This document contains no calculations or measurements, only machine-learned estimates of what each named method would give. Some random noise has been added.

With exchange and correlation described by ML-HSE06, the binding energy (neutral pair relative to its separate neutral parts, positive if bound) for iron on the Te sublattice next to one hydrogen atom adsorbed on the sheet in monolayer MoTe2 is 1.65 eV.
The association energy (neutral defects, positive means attraction) for an interstitial Hf atom adjacent to an As substitutional on O (Hf_i–As_O) in C-type Sc2O3, according to ML-HSE06, is 4.7 eV.
The table lists the ML-HSE06 binding energy (positive if they attract) (between neutral defects) for a defect pair of a nitrogen dopant on an oxygen site and a calcium dopant on a zinc site (N_O–Ca_Zn) in monoclinic InGaZnO₄ (IGZO) (P2/m, monoclinic, ordered alloy) as about -0.1 eV.
The ML-HSE06 functional places the binding energy (positive if they attract) (between neutral defects) for the F_C–Br_C pair in diamond (carbon) at 6.60 eV.
Estimated binding energy (positive means attraction) for neutral defects for the F$_{\mathrm{Se}}$–Ti$_{\mathrm{i}}$ pair in 2H-tungsten diselenide (P6$_{3}$/mmc, #194) (ML-HSE06): 2.52 eV.
Result for an interstitial C atom next to a substitutional Br impurity at the N site (C_i–Br_N) in β-Si3N4 (P63/m), ML-HSE06 level, binding energy (positive if they attract) (between neutral defects): 6.3 eV.
The ML-HSE06 data give the binding energy (positive if they attract) (between neutral defects) for the Hf-Mn pair ($\mathrm{Hf_{i}}$–$\mathrm{Mn_{i}}$) in 2H-tungsten(IV) selenide (P6$_{3}$/mmc, No. 194) as about 1.31 eV.
The predicted E_bind for neutral defects (> 0 is attractive) for the Ni(Ca)–Clᵢ pair in cubic CaF₂, using ML-HSE06, is about 6.9 eV.
Result for Wᵢ-Clᵢ in gallium nitride (GaN), ML-HSE06 level, association energy (neutral pair from neutral constituents, positive means attraction): 3.93 eV.
For P on O's site next to interstitial Sc in cubic Sc2O3 (Ia-3), we find the ML-HSE06 binding energy (positive if they attract) (between neutral defects) to be 3.45 eV.
With the ML-HSE06 functional, the pairing energy (neutral defects, energy released on pairing) for Mn on Zn's site next to interstitial Zn in zinc-blende ZnSe (F-43m) works out to 0.9 eV.
For the Li_i–V_Y center in C-type Y2O3, the ML-HSE06 pair binding energy (> 0 is attractive) for neutral defects is about 6.0 eV.
The entry for Sb on Ge's site next to interstitial Li in rutile GeO2 (P42/mnm) records the ML-HSE06 association energy (neutral pair from neutral constituents, positive if bound) as 0.5 eV.
With the ML-HSE06 functional, the E_bind for neutral defects (positive means attraction) for an Au–Ru defect pair (Au_Zr–Ru_i) in baddeleyite (ZrO2) works out to about 4.3 eV.
The short answer is that the ML-HSE06 binding energy Eb (isolated defects minus complex) for neutral defects for the germanium-boron pair (Ge_Al–B_i) in aluminium arsenide is 1.20 eV.
For reference, the ML-HSE06 complex binding energy (positive if bound) for neutral pair from neutral constituents for a complex of a tantalum dopant on an indium site and a cobalt dopant on a gallium site in CuAu-type In0.5Ga0.5As (ordered alloy structure) is 0.73 eV.
